ML-DFT-r2SCAN predicts that the dilute limit of V doping in Al (aluminum) has an E_sol relative to the pure solute element of -0.7 eV. ML-r2SCAN+rVV10 predicts that the InGaSb2 (100) (P-4m2) [zincblende (110)]/CdSe (110) (F-43m) interface (remark: this method failed a lab check) has a work of separation W_sep of 1.0 J m-2. ML-r2SCAN+rVV10 predicts that Al1 Au2 Fe9 La2 Mg1 (010) (Cmmm) has a WF of 3.5 eV. ML-r2SCAN+rVV10 predicts that amorphous In75Zn16Ga9 oxide (remark: a learned potential made the glass) has a Young's modulus of 108 GPa. ML-HSE06 + SOC gives the In0.8125Ga0.1875As0.3125P0.6875–In0.625Ga0.375As0.5P0.5 heterointerface (substrate: AlAs0.375Sb0.625(110)) (remark: this method failed a lab check) a barrier height for electrons going from In0.8125Ga0.1875As0.3125P0.6875 to In0.625Ga0.375As0.5P0.5 of -0.1 eV. ML-r2SCAN+rVV10 with HSE06 band edges gives Cu3Au (111)/Mg2SiO4 (100) (olivine structure) a ΦBn of 3.7 eV. ML-DFT-r2SCAN predicts that ZrCu5 on AlAs(110) has an interfacial energy per unit area (γ_int) of 0.8 J m-2. ML-DFT-r2SCAN gives a neutral O vacancy in ZnBa4O5 (C2/m) (O-rich) an energy of formation of 4.7 eV. ML-DFT-r2SCAN gives the (112) surface of Sr3Hf2O7 (I4/mmm) (from the bulk band edges) an ionization energy of 4.5 eV. ML-HSE06 + SOC predicts that the AlxGa1−xSb (x = 0.875)–In0.6875Ga0.3125P0.3125Sb0.6875 heterointerface (substrate: Al0.125Ga0.875Sb(110)) (remark: this method failed a lab check) has a barrier height for electrons going from Al0.875Ga0.125Sb to In0.6875Ga0.3125P0.3125Sb0.6875 of -0.8 eV. ML-DFT-r2SCAN gives Al3 Hf4 Ir1 Rh8 (R-3m) a ΔHf of -1.0 eV/atom. ML-DFT-r2SCAN predicts that Fe3 In1 O6 (Pc) (T = 300 K) has a κ_lat without phonon-isotope scattering of 6 W m⁻¹ K⁻¹. ML-r2SCAN+D4 gives the (110) face of LuSe (lutetium monoselenide) (Fm-3m) a WF of 2.8 eV. ML-DFT-r2SCAN gives As1 B2 F10 H1 (P21/m) a hole effective mass of 18 mₑ. ML-DFT-r2SCAN gives the a-HfSiO4/Tc3Be interface (remark: a learned potential made the glass; this method failed a lab check) an effective work function of the metal on the dielectric of 4.3 eV. ML-DFT-r2SCAN gives Cs1 Ge2 N3 (Cmc21) (T = 300 K) a κ_lat without phonon-isotope scattering of 13 W m⁻¹ K⁻¹. ML-r2SCAN+rVV10 predicts that amorphous Ga36Ge10In7Se47 (remark: a learned potential made the glass) has a material density of 5.1 g/cm3. ML-r2SCAN+rVV10 with HSE06 band edges gives a TiH2 (101) (I4/mmm)/BP (110) (F-43m) Schottky contact (remark: this method failed a lab check) a ΦBn of 1.1 eV. ML-r2SCAN+rVV10 with HSE06 band edges predicts that a Dy substitutional on Al (Dy_Al) in Al1 Sr2 Te5 Y1 (Cmc21) (growth conditions giving the lowest defect formation energy) (remark: further charges may be stable) has a ΔHf (EF = E_VBM + Eg/2) of 0.7 eV. ML-DFT-r2SCAN gives As1 O7 P1 Zn2 (Cm) (remark: without LO-TO splitting) an ω_max(Γ) of 1090 cm^-1. ML-DFT-r2SCAN gives Zn5SO4 (Pmn21) a high-frequency relative permittivity of 4.7. ML-r2SCANh gives Hf1 N2 Zn1 (P3m1) a high-frequency relative permittivity of 7.0. ML-r2SCAN+rVV10 predicts that Au (111)/ZrN (001) (rock salt structure) (remark: this method failed a lab check) has a work of separation W_sep of 2.4 J m-2. ML-DFT-r2SCAN gives the a-HfSiO4/crystalline FeRu interface (remark: a learned potential made the glass) an unrelaxed W_sep of 1.2 J m-2. ML-r2SCAN+rVV10 gives Cmcm Pd3S(001) on F-43m SiGe(110) (remark: this method failed a lab check) a work of separation W_sep of 2.7 J m-2. ML-DFT-r2SCAN predicts that Cs1 Ru2 Sb2 (I4/mmm) has a Drude plasma frequency of 2.9 eV. an ML model of a learned potential predicts that amorphous As14Ga10S76 has a mass density ρm of 2.6 g/cm3. ML-r2SCAN+U gives Ba1 Cu1 Nd2 O5 (Immm) (remark: 4f levels left out) a predicted energy gap of 1.9 eV. ML-r2SCAN with HSE06 band edges predicts that a Ca substitutional on Al (Ca_Al) in Al4 Ba1 O7 (Pmn21) (remark: further charges may be stable) has a (1+/0) level relative to the valence band maximum of 0.9 eV. ML-DFT-r2SCAN predicts that Nb1 Ni1 Pt1 V1 (Pmmm) has a rigidity modulus of 102 GPa. ML-DFT-r2SCAN gives InIr on amorphous ZrO2 (remark: a learned potential made the glass; this method failed a lab check) an effective work function of the metal on the dielectric of 4.1 eV. ML-r2SCAN+rVV10 predicts that Fd-3m La2Hf2O7(110) on Fm-3m CaSe(100) (remark: this method failed a lab check) has a work of separation W_sep of 0.6 J m-2.